Estimates, from a fitted model

For each compound: ML-estimated band gap [eV]; ML-estimated atomic volume Ω [Å³ per atom]; ML-estimated melting temperature T_m [K]
Cs3CdCl5, 5.3 35 852
La2V4O13, 3.1 13.9 1389
MgScSi4N7, 4.9 10.4 2249
Gd3Si5As9O, 1.0 22 1390
barium nitride (Ba3N2), 0.8 28 1203
K2RbHoP2O8, 7.2 15.1 1551
Ba3Nb0.9Sb0.1Fe3Si2O14, 2.8 14.3 1602
Cu0.22Ag0.78I, 2.8 33 731
Ag3As0.47Sb0.53S3, 1.9 21 758
NdV2GdO8, 3.5 14.1 1925
EuSbO4, 3.7 13.0 1839
K3Nb2Ag3Se8, 1.9 29 996
Al0.31In0.69P, 2.1 24 1395
Zn0.9Mg0.1SiN2, 4.6 10.5 1937
Mg0.9Fe0.1Br2, 3.8 27 894
Ag2GeTe2Se, 0.48 28 845